# Output of a DFT surrogate for possibly hypothetical materials (not first-principles results)

ML-r²SCAN on a learned potential's paths run on TaO(AsO4) (P21/c), O migration by the vacancy mechanism, charge: -2, path: the easiest finished: E_mig = 0.96 eV
ML-HSE06 on a learned potential's paths run on Be3MoN4 (No. 31), Be vacancy diffusion, ion charge: 2, path: the easiest finished: E_mig = 1.61 eV
ML-HSE06 on a learned potential's paths run on In2Al3As5 (No. 5), Al vacancy diffusion, ion charge: 3, path: the easiest finished: E_mig = 1.91 eV
ML-r²SCAN on a learned potential's paths run on Ru3IrO8 (No. 71), O vacancy diffusion, path: the easiest finished: E_mig = 2.23 eV